Machine-learning estimates, not calculations

Calculations on Pbcn W2C(101) on Pm-3m YPt3(110) with surrogate r2SCAN+rVV10 yield a work of separation of 4.68 J/m².